Estimated by a model fitted to DFT

crystal & space group & system & method & remark & result \\
\hline
cubic In$_2$O$_3$ & - & Ca$_{\mathrm{In}}$–C$_{\mathrm{O}}$ pair & surrogate HSE06 hybrid DFT & - & association energy for C$_{\mathrm{O}}^{••}$ + Ca$_{\mathrm{In}}$′ -> (C$_{\mathrm{O}}$–Ca$_{\mathrm{In}}$)$^{•}$ (positive = bound) 1.18 eV \\
diamond-cubic Ge & #227 & O$_{\mathrm{i}}$–Ga$_{\mathrm{Ge}}$ pair & surrogate HSE06 hybrid DFT & - & association energy for n-type limit, E$_F$ = E$_c$ (positive = bound) 0.12 eV \\
corundum Al$_2$O$_3$ & - & interstitial As diffusion, charge state 0 & ML-r2SCAN meta-GGA & - & migration barrier 1.58 eV \\
quartz (SiO$_2$) & #154 & Hf$_{\mathrm{Si}}$–Ca$_{\mathrm{Si}}$ pair & ML-predicted HSE06 hybrid DFT & - & association energy for Ca$_{\mathrm{Si}}^{•}$ + Hf$_{\mathrm{Si}}^{×}$ -> (Ca$_{\mathrm{Si}}$–Hf$_{\mathrm{Si}}$)$^{•}$ (positive = bound) 0.71 eV \\
beta-Si$_3$N$_4$ & - & Zn$_{\mathrm{Si}}$–Sr$_{\mathrm{Si}}$ pair & ML-HSE06 hybrid DFT & - & association energy for Sr$_{\mathrm{Si}}^{•}$ + Zn$_{\mathrm{Si}}$′ -> (Sr$_{\mathrm{Si}}$–Zn$_{\mathrm{Si}}$)$^{×}$ (positive = bound) 1.47 eV \\
3C-SiC & - & Pt$_{\mathrm{Si}}$–C$_{\mathrm{Si}}$ pair & ML-predicted HSE06 hybrid DFT & shallow levels aren't counted & (0/-) level relative to the valence band maximum 1.21 eV \\
monoclinic HfO$_2$ & - & Li$_{\mathrm{i}}$–F$_{\mathrm{i}}$ pair & surrogate HSE06 hybrid DFT & shallow levels aren't counted & (0/2-) level relative to the valence band maximum 5.68 eV \\
wurtzite BeO & - & interstitial S diffusion, charge state -2 & ML-predicted HSE06 hybrid DFT & - & migration barrier 2.17 eV \\
α-GaN & - & F$_{\mathrm{i}}$–Y$_{\mathrm{Ga}}$ pair & surrogate HSE06 hybrid DFT & shallow levels aren't counted & (0/-) level relative to the valence band maximum 0.63 eV \\
w-AlN & - & Li$_{\mathrm{Al}}$–C$_{\mathrm{Al}}$ pair & ML-predicted HSE06 hybrid DFT & shallow levels aren't counted & (0/-) level relative to the valence band maximum 1.58 eV \\
zinc blende GaAs & - & interstitial Co diffusion, charge state 0 & ML-estimated HSE06 hybrid DFT & - & migration barrier 0.28 eV \\
2H-MoS$_2$ & #194 & Li$_{\mathrm{i}}$–Se$_{\mathrm{S}}$ pair & estimated HSE06 hybrid DFT & - & association energy for E$_F$ = E$_v$ + E$_g$/2 (positive = bound) -0.08 eV \\
zinc-blende CdTe & F-43m & As on Te's site next to interstitial Co & estimated HSE06 hybrid DFT & shallow levels aren't counted & (+/0) level's depth below the conduction band minimum 0.97 eV \\
monoclinic ZrO2 & P21/c & Al on Zr's site next to Mn on Zr's site & surrogate HSE06 hybrid DFT & shallow levels aren't counted & (3-/4-) level relative to the valence band maximum 5.18 eV \\
diamond cubic Si & - & Mn$_{\mathrm{i}}$–Fe$_{\mathrm{i}}$ pair & ML-predicted HSE06 hybrid DFT & - & association energy for Fe$_{\mathrm{i}}^{×}$ + Mn$_{\mathrm{i}}^{×}$ -> (Fe$_{\mathrm{i}}$–Mn$_{\mathrm{i}}$)$^{×}$ (positive = bound) 0.57 eV \\
cubic diamond (C) & - & Co$_{\mathrm{i}}$–Cl$_{\mathrm{i}}$ pair & ML-HSE06 hybrid DFT & - & association energy for neutral pair from neutral constituents (positive = bound) 2.27 eV \\